# Predictions of a model fitted to DFT for materials that may not exist

Within ML-r²SCAN+rVV10 with HSE06 band edges, a Cr_Sb center in tetragonal Sr8Sb4SeS (I-4) (remark: further charges may be stable) is found to have a (+1/0) CTL above the VBM of 0.4 eV.